Estimates, from a fitted model

Columns: ML-estimated relative permittivity; ML-estimated incompressibility [GPa]; ML-estimated θ_D [K]; ML-estimated volume per atom [Å³]
Fe2.397Mn0.5292O4Pd0.0588: 18.4, 178, 510, 10.57
P-3m1 LaEuO3: 24.0, 125, 360, 15.60
SnGeF6: 16.2, 28.9, 250, 13.99
Sr2Ir0.25Zr0.75O4: 21.4, 132, 440, 14.47
Al0.9In0.1N: 9.7, 193, 820, 10.90
PrTaO4: 21.6, 156, 400, 13.37
Sr2Hf(SiO4)2: 11.1, 105, 460, 13.70
Mn1.92Cu0.08SiO4: 9.3, 130, 520, 11.49
NdAgS2: 18.9, 66, 250, 22.3
TbTiO3: 15.1, 166, 470, 11.66
Nb2Ni4Se9: 13.8, 43.3, 230, 19.54
Lu2Si(AsO4)2(As2O7): 8.4, 92, 400, 13.21
Cu1.69Mn0.31O2: 10.6, 123, 340, 11.01
Y0.3VBi0.7O4: 31.3, 93, 340, 13.64
P4mm CaSn2PbO6: 36.9, 154, 450, 13.02
BaAl2Zn2N4: 16.1, 136, 490, 12.72